Estimates for ideal, clean interfaces

Formula  Functional  Remark  Ideal work of separation [J m-2]
MgPd(110) deposited on SrN2O6(110)  ML-r2SCAN+rVV10  this method failed a lab check: work of separation  0.59
Pd5B2(100) deposited on ZrC(100)  ML-r2SCAN+rVV10  -  2.52